Output of a DFT surrogate for real and hypothetical materials

When the LaSc$_{0.5}$Lu$_{0.5}$O$_3$/PbZrO$_3$ heterojunction, (001) orientation, at the in-plane lattice constant of La$_{0.5}$Bi$_{0.5}$In$_{0.5}$Y$_{0.5}$O$_3$ is calculated with an ML model of a dielectric-dependent hybrid + SOC (remark: this method failed a lab check), the conduction band step from LaSc$_{0.5}$Lu$_{0.5}$O$_3$ to PbZrO$_3$ is -2.4 eV. We ran an ML model of a dielectric-dependent hybrid + SOC on K0.5Na0.5Ta0.25Nb0.75O3/NaSbO3 on Ca0.5Pb0.5Zr0.5Ge0.5O3(001) (remark: this method failed a lab check) and found that its conduction band step from K$_{0.5}$Na$_{0.5}$Ta$_{0.25}$Nb$_{0.75}$O$_3$ to NaSbO$_3$ is -0.8 eV. When N$_7$Si$_3$ (C2/m, monoclinic) is calculated with ML-DFT-r2SCAN, the predicted VBM–CBM gap is 0.3 eV. We ran ML-r2SCAN+rVV10 on the interface between Bi(0001) and TiSi-terminated Ti$_5$Si$_3$(10$\bar{1}$1) (Mn5Si3 type) (remark: this method failed a lab check) and found that its separation work is 1.5 J/m2. We ran an ML model of a dielectric-dependent hybrid + SOC on the β-Al$_2$O$_3$/β-AlIn$_{0.5}$Ga$_{0.5}$O$_3$ heterojunction, (010) orientation, at the in-plane lattice constant of β-Al$_{0.25}$In$_{0.5}$Ga$_{1.25}$O$_3$ (remark: this method failed a lab check) and found that its valence band step from β-AlIn$_{0.5}$Ga$_{0.5}$O$_3$ to β-Al$_2$O$_3$ is -0.1 eV. We ran ML-DFT-r2SCAN on a (20$\bar{1}$)-oriented surface of CdSbS$_2$Br (C2/m, monoclinic) and found that its ionization energy is 6.1 eV. We ran ML-r2SCAN+rVV10 on a (0001)-oriented surface of KSiClO$_6$ (P312, trigonal) and found that its γ$_{surf}$ is 0.4 J/m2. When strontium actinium indium sulfide (Sr$_4$AcInS$_5$) (R$\bar{3}$m, rhombohedral) is calculated with ML-DFT-r2SCAN, the average electron effective mass is 0.5 m0.